Properties predicted by machine learning for materials that may not exist (not calculations):

ML-r²SCAN gives WFe5P3 [Amm2] a shear modulus of 86 GPa.
ML-r²SCAN+rVV10 predicts that Li4US5 [I4/m] has a shear modulus of 27.7 GPa.
ML-r²SCAN+U+rVV10 predicts that ZnSbF₁₀ [No. 14] has a shear modulus of 10.4 GPa.
ML-r²SCAN predicts that La2Th2N3 [R-3m] has a shear modulus of 38.8 GPa.
ML-r²SCAN predicts that Y₂Sc₂Be₉Au₁₂ [No. 229] has a shear modulus of 51 GPa.
ML-r²SCAN gives Ni₆In₂N [No. 225] a shear modulus of 57 GPa.
ML-r²SCAN+U predicts that Sr2ErMoO6 [Cm] has a shear modulus of 68 GPa.
ML-r²SCAN gives Ti₁₅NbSi₁₆ [No. 8] a shear modulus of 101 GPa.
ML-r²SCAN gives W₂P [No. 70] a shear modulus of 128 GPa.
ML-r²SCAN+rVV10 gives Ba₂Sr₂Bi₂Se [No. 139] a shear modulus of 18.6 GPa.
ML-r²SCAN predicts that Ti₄Co₅Ni [No. 123] has a shear modulus of 88 GPa.
ML-r²SCAN+U predicts that AgNiVO₄ [No. 91] has a shear modulus of 41.2 GPa.